- Y in Ir at 550 K: ML-r2SCAN free energy of grain boundary segregation -1.48 eV
- CsKH4 (space group P1): ML-r2SCAN average electron effective mass 0.87 mₑ